# A fitted model's guesses (not simulated directly)

* CsRbCdBr4 [P2_1/m, no. 11]: ML-r2SCAN+rVV10 shifted to the HSE06 gap refractive index at long wavelengths 1.74
* Pb4Zr3HfO12 [I4mm, no. 107]: ML-r2SCAN electron density of states mass 0.55 m_e
* LuLaB4 [Pbam, no. 55]: ML-r2SCAN width of hyperbolic range 0.000 eV
* Pnma Ca2Ge(011)/P-3m1 MgBe2N2(0001) junction: ML-r2SCAN+rVV10 with HSE06 band edges conduction offset (film less substrate) -2.18 eV
* Co2MgTiO6 [R3, no. 146]: ML-r2SCAN mean longitudinal polar phonon 80.0 meV
* Sr2CuUO6 [I4/m, no. 87]: ML-HSE06 predicted band gap with spin-orbit coupling 3.06 eV
* CoB2 [Fm-3m]: ML-r2SCAN elastic constant (C44) 130.7 GPa
* Na2SnO2 [Immm]: ML-r2SCAN ionic permittivity 4.9
* Ce3SnGaS7 [P6_3, no. 173]: ML-r2SCAN shifted to the HSE06 gap onset of direct absorption at 10 per μm 4.04 eV
* Mg2ZnAs2 [P3m1]: ML-r2SCAN largest clamped film e31f 1.07 C/m²
* Rb3Sc2CrTe6 [C2/m]: ML-r2SCAN+rVV10 volume 33.1 Å³/atom
* Sr2Pd3Ge2 [C2/m, no. 12]: ML-r2SCAN reflectance (550 nm) 46.9 %